Estimates for ideal, clean interfaces

{"formula": "SrHCl (001) with a PbBr2 (001) overlayer", "xc": "surrogate r²SCAN+rVV10", "work of separation W_sep [J m-2]": 0.29}
{"formula": "P-3m1 AgScSe2(10-12) on Pnma Ca2Ge(001)", "xc": "surrogate r²SCAN+rVV10", "work of separation W_sep [J m-2]": 1.22}
{"formula": "Mg2PN3 (100) with a MnF2 (101) overlayer", "xc": "surrogate r²SCAN+rVV10", "work of separation W_sep [J m-2]": 1.75}
{"formula": "ErAuSn (110) with a TaN (10-10) [P-6m2] overlayer", "xc": "surrogate r²SCAN+rVV10", "remark": "this method failed a lab check: work of separation", "work of separation W_sep [J m-2]": 1.85}
{"formula": "SrTiO3 (100) with a Xe (100) overlayer", "xc": "surrogate r²SCAN+rVV10", "work of separation W_sep [J m-2]": 0.26}
{"formula": "I4/mcm Hf2Ge(211) on P63/m Si3N4(10-10)", "xc": "surrogate r²SCAN+rVV10", "remark": "this method failed a lab check: work of separation", "work of separation W_sep [J m-2]": 2.83}
{"formula": "GaSb (100) with a ThSe (100) overlayer", "xc": "surrogate r²SCAN+rVV10", "remark": "this method failed a lab check: work of separation", "work of separation W_sep [J m-2]": 1.62}
{"formula": "ZrSi (010) with a Nb4N5 (100) overlayer", "xc": "surrogate r²SCAN+rVV10", "work of separation W_sep [J m-2]": 1.97}
{"formula": "Ba4Sb2O (001) with a ZrGe (001) overlayer", "xc": "surrogate r²SCAN+rVV10", "remark": "this method failed a lab check: work of separation", "work of separation W_sep [J m-2]": 0.9}
{"formula": "ZnSiO3 (110) with a tetragonal HfO2 (101) overlayer", "xc": "surrogate r²SCAN+rVV10", "work of separation W_sep [J m-2]": 1.5}
{"formula": "Fm-3m TbTe(100) on I4/m CsAgO(110)", "xc": "surrogate r²SCAN+rVV10", "remark": "this method failed a lab check: work of separation", "work of separation W_sep [J m-2]": 0.56}
{"formula": "TiPtSn (100) with a TiRu (100) overlayer", "xc": "surrogate r²SCAN+rVV10", "remark": "this method failed a lab check: work of separation", "work of separation W_sep [J m-2]": 3.4}
{"formula": "WSi-terminated W5Si3-type W5Si3 (110) covered by Cu (001)", "xc": "surrogate r²SCAN+rVV10", "remark": "this method has passed no lab check, and failed one on pairs that react", "work of separation W_sep [J m-2]": 3.94}
{"formula": "P21/c MoO2(100) on P6422 TaSi2(0001)", "xc": "surrogate r²SCAN+rVV10", "work of separation W_sep [J m-2]": 2.23}
{"formula": "NbAu2 (10-10) with a LaPt2 (111) overlayer", "xc": "surrogate r²SCAN+rVV10", "work of separation W_sep [J m-2]": 3.82}
{"formula": "P63mc CdBr2(0001) [4H polytype] on I-42d CuGaSe2(101)", "xc": "surrogate r²SCAN+rVV10", "work of separation W_sep [J m-2]": 0.19}
{"formula": "LaGaO3 (001) with a ZrGeTe4 (010) overlayer", "xc": "surrogate r²SCAN+rVV10", "work of separation W_sep [J m-2]": 0.3}
{"formula": "P42/mnm MoO2(100) on Pnma NiGe(001)", "xc": "surrogate r²SCAN+rVV10", "work of separation W_sep [J m-2]": 1.04}
{"formula": "TaN (11-20) [P-6m2] with a K (100) overlayer", "xc": "surrogate r²SCAN+rVV10", "work of separation W_sep [J m-2]": 1.23}
{"formula": "Ge2As2Te5 (0001) with a bcc W (110) overlayer", "xc": "surrogate r²SCAN+rVV10", "remark": "this method failed a lab check: work of separation", "work of separation W_sep [J m-2]": 2.01}
{"formula": "SrMg2As2 (0001) with a Ta5N6 (0001) overlayer", "xc": "surrogate r²SCAN+rVV10", "remark": "this method failed a lab check: work of separation", "work of separation W_sep [J m-2]": 2.22}
{"formula": "CrB-type YSi (111) covered by K (110)", "xc": "surrogate r²SCAN+rVV10", "remark": "this method has passed no lab check, and failed one on pairs that react", "work of separation W_sep [J m-2]": 0.62}
{"formula": "Ag3Sn (100) with a ZrNi3 (0001) overlayer", "xc": "surrogate r²SCAN+rVV10", "work of separation W_sep [J m-2]": 2.67}
{"formula": "hexagonal Co (10-11) with a Cu (100) overlayer", "xc": "surrogate r²SCAN+rVV10", "work of separation W_sep [J m-2]": 3.62}
{"formula": "YTaO4 (001) with a TaNi3 (001) overlayer", "xc": "surrogate r²SCAN+rVV10", "remark": "this method failed a lab check: work of separation", "work of separation W_sep [J m-2]": 1.36}
{"formula": "Pm-3m NbIr3(110) on Pm-3m TiRe(100)", "xc": "surrogate r²SCAN+rVV10", "work of separation W_sep [J m-2]": 5.81}
{"formula": "PtS2 (0001) with a Rb2PtCl6 (111) overlayer", "xc": "surrogate r²SCAN+rVV10", "work of separation W_sep [J m-2]": 0.28}
{"formula": "LaNi2 (110) with a ZrMo2 (100) overlayer", "xc": "surrogate r²SCAN+rVV10", "work of separation W_sep [J m-2]": 3.49}
{"formula": "NaMgF3 (010) with a Ta2Se (001) overlayer", "xc": "surrogate r²SCAN+rVV10", "remark": "this method failed a lab check: work of separation", "work of separation W_sep [J m-2]": 0.3}
{"formula": "CaAgAs (10-10) with a Bi2GeTe4 (0001) overlayer", "xc": "surrogate r²SCAN+rVV10", "work of separation W_sep [J m-2]": 0.78}
{"formula": "LaOBr (001) with a Nb2C (201) overlayer", "xc": "surrogate r²SCAN+rVV10", "remark": "this method failed a lab check: work of separation", "work of separation W_sep [J m-2]": 0.46}
{"formula": "CoSn2 (110) with a Zr2Ni (110) overlayer", "xc": "surrogate r²SCAN+rVV10", "work of separation W_sep [J m-2]": 4.16}